Neural-network predictions for real and hypothetical materials (not simulated directly)

1. SrCo2O4 (Imma): ML-r2SCAN+U mass density 5.55 g/cm^3
2. monoclinic cesium rubidium sodium bromide CsRb3Na2Br6 (C2/m): ML-r2SCAN+rVV10 mh* (DOS) 6.4 m₀
3. orthorhombic GeMn3C4 (Cmmm): ML-r2SCAN largest site-resolved magnetic moment 2.60 μB
4. monoclinic CaLu2WN4O10 (C2): ML-r2SCAN Fröhlich coupling constant α for electrons 8.2
5. Mn9As2Se6 (P-31m): ML-r2SCAN+rVV10 universal anisotropy 0.156
6. Y4PdPt3 (Pmm2): ML-r2SCAN cohesion energy calculated with SO coupling 5.71 eV per atom
7. trigonal Nb4Al4Si4C11 (P3m1): ML-r2SCAN mass density 4.77 g/cm^3
8. BaZr2AuP (P4/nmm): ML-r2SCAN absorptive part of the interband relative permittivity at 2 eV 11.8